crystal & space group & system & method & result \\
\hline
TlC$_{4}$N$_{4}$H$_{2}$ & C2/c & - & ML-r2SCANh & estimated VBM–CBM gap 4.0 eV \\
film of K(110) on rutile-type TiO$_{2}$(100) & - & - & ML-r2SCAN+rVV10 with HSE06 band edges & n-type SBH 0.2 eV \\
GdCoAl & P$\bar{6}$2m & (10$\bar{1}$0)-oriented surface & ML-r²SCAN & work function Φ 2.9 eV \\
CaAg$_{5}$Au$_{6}$ & Immm & - & ML-r²SCAN & ω$_{p}$ 6.1 eV \\
Mg4Zn3Cu6Rh2 & P21/m & - & ML-r²SCAN & heat of formation -0.2 eV atom⁻¹ \\
CsTi2TaS6 & P-6c2 & - & ML-r²SCAN & ω$_{p}$ 1.9 eV \\
Rb$_{9}$NaCu$_{2}$O$_{6}$ & C2/m & - & ML-r2SCAN+U & bulk elastic modulus 25 GPa \\
Mn$_{16}$V$_{7}$Si$_{7}$B$_{18}$ & P6/mmm & - & ML-r²SCAN & average linear thermal expansivity at room temperature 8 10⁻⁶/K \\